Sr$_2$Ga$_2$O$_5$ (P2$_1$2$_1$2, No. 18), La dopant on a Sr site / ML-DD-RSH-CAM (remark: further charges may be stable) / charge-state transition level (0/+1) referenced to the VBM: 6.17 eV
BeCu/GaP (110) metal-semiconductor junction / ML-r2SCAN / interfacial energy σ: 1.28 J m-2
PbC$_2$H$_3$PO$_3$·H$_2$O (Pmn2$_1$, No. 31) / ML-r2SCAN+rVV10 / bulk modulus B: 32.3 GPa
CuMgVO$_4$ (Cmcm, No. 63), Y dopant on a Mg site / ML-r2SCAN with HSE06 band edges (remark: further charges may be stable) / acceptor ionization energy (-1/0): 2.55 eV
MgUTe2S8 (P42/mbc), at 300 K / ML-r2SCAN+rVV10 / lattice contribution to thermal conductivity in the isotopically pure limit: 1.73 W m⁻¹ K⁻¹
tetragonal MoO$_2$ (100) on a cubic BP (111)B substrate / ML-r2SCAN+rVV10 with HSE06 band edges (remark: this method failed a lab check) / E$_c$ − E$_F$ at the interface: 1.35 eV
bilayer PbF$_4$ / ML-r2SCAN+rVV10 (remark: this method failed a lab check) / work of separation: 0.437 J m-2
AuCu$_3$/ZnTe (110) metal-semiconductor junction / ML-r2SCAN / interfacial energy σ: 0.96 J m-2
Y$_4$CoGa$_3$ (Pmm2, No. 25) / ML-r2SCAN / E$_f$: -0.54 eV per atom
amorphous Zn9Si9Se77In5 / ML-r2SCAN (remark: a learned potential made the glass) / ε$_s$: 9.8
tetragonal Zr$_3$Ge (110)/tetragonal AgAlTe$_2$ (110) stack / ML-r2SCAN+rVV10 (remark: this method failed a lab check) / work of separation: 2.24 J m-2
Ni$_5$SnP (P4/mmm, No. 123) / ML-r2SCAN / E$_f$: -0.30 eV per atom